Cs₄Ba₂ZrPd₂S₆ [I4̄2m]; ML-DFT (r2SCAN); vibrational part of the static dielectric constant 6
GdY₂Sc₂InO₁₂ [C2], temp. 300 K; ML-r2SCAN+U; ρc_v 2.7 MJ/(m³ K)